Estimates, from a fitted model

# ML-estimated volume per atom V₀ [Å³]; ML-estimated Debye temperature [K]
YSb2Pd: 23, 235
MgLa2TiSe6: 24, 247
Ge2Pd5P3: 15.1, 242
B4 Co5 Sr2: 12.9, 460
MoBr2O: 23, 185
VH6C2Se2SO8: 11.5, 284
Ce4 Ga1 Hf1 S11 Sb1: 23, 270
Hf1 I14 Mo2 O2 S8: 34, 119
Cs9 K3 O18 Sn3 Y4: 19.9, 270
Li1 N1 S1: 14.9, 334
SrCu2.9Ni0.1Ru4O12: 10.4, 494
As7 Cu9 La2 Mg3: 17.1, 293
Ba1 Co1 Cs1 F6: 17.6, 216
Dy1 N5 O10 Zn1: 13.2, 286
La3BCBr3: 25, 227
Br6 C6 Hg1 Y4: 23, 189